- LaAuTe (P4/nmm, No. 129), (110) surface plane: ML-DFT (r2SCAN) mean tensile surface stress (τ11 + τ22)/2 1.0 N/m
- MgPdSi (P2₁/c, No. 14), (001) surface plane: ML-DFT (r2SCAN) mean tensile surface stress (τ11 + τ22)/2 1.2 N/m